Estimates for ideal, clean interfaces

{"formula": "Y(0001)/HfSi(111)", "xc": "estimated r²SCAN+rVV10", "remark": "this method has passed no lab check, and failed one on pairs that react", "interfacial work of separation [J m-2]": 2.72}
{"formula": "InSe(0001) [R3m]/Tl₂PtCl₆(111) [Fm3̄m]", "xc": "estimated r²SCAN+rVV10", "interfacial work of separation [J m-2]": 0.27}
{"formula": "CuAu₃(111) [Pm3̄m]/ThOTe(001) [P4/nmm]", "xc": "estimated r²SCAN+rVV10", "remark": "this method failed a lab check: work of separation", "interfacial work of separation [J m-2]": 0.78}
{"formula": "Co₂MnGa(100) [Fm3̄m]/Cu₃TaS₄(100) [P4̄3m]", "xc": "estimated r²SCAN+rVV10", "remark": "this method failed a lab check: work of separation", "interfacial work of separation [J m-2]": 1.65}
{"formula": "Li(110)/LaScO₃(001)", "xc": "estimated r²SCAN+rVV10", "remark": "this method failed a lab check: a work of adhesion's change between two substrates", "interfacial work of separation [J m-2]": 1.14}
{"formula": "Al(111)/OsB₂(110)", "xc": "estimated r²SCAN+rVV10", "remark": "this method has passed no lab check, and failed one on pairs that react", "interfacial work of separation [J m-2]": 2.73}
{"formula": "SrPd₅(112̄1) [P6/mmm]/ZnV₂O₆(001) [C2/m]", "xc": "estimated r²SCAN+rVV10", "remark": "this method failed a lab check: work of separation", "interfacial work of separation [J m-2]": 1.23}
{"formula": "HoTe(100) [Fm3̄m]/MnO₂(100) [P4₂/mnm]", "xc": "estimated r²SCAN+rVV10", "remark": "this method failed a lab check: work of separation", "interfacial work of separation [J m-2]": 2.39}
{"formula": "Fm-3m Ag(111) on Immm K2PtS2(011)", "xc": "estimated r²SCAN+rVV10", "remark": "this method failed a lab check: work of separation", "interfacial work of separation [J m-2]": 0.57}
{"formula": "Ti₅Al₂C₃(0001) [R3̄m]/LaNbO₄(110) [C2/c]", "xc": "estimated r²SCAN+rVV10", "remark": "this method failed a lab check: work of separation", "interfacial work of separation [J m-2]": 1.63}
{"formula": "Fm-3m K2O(110) on Pnnm OsSb2(110)", "xc": "estimated r²SCAN+rVV10", "interfacial work of separation [J m-2]": 1.17}
{"formula": "TiRe(100) [Pm3̄m]/CaAg(001) [Cmcm]", "xc": "estimated r²SCAN+rVV10", "interfacial work of separation [J m-2]": 2.71}